ML estimates:

ML-r2SCAN run on K8Rh3O8 in C2/m, (001) surface finished: surface energy = 0.34 J/m²
ML-r2SCAN run on La2PbSb in Cmcm, no. 63, (010)-oriented surface finished: surface energy = 0.57 J/m²